Surrogate-model predictions

With ML-estimated HSE06, we obtain for Te on N's site next to interstitial F in wurtzite GaN (space group P63mc) a binding energy (Fermi level at mid-gap) of 0.88 eV.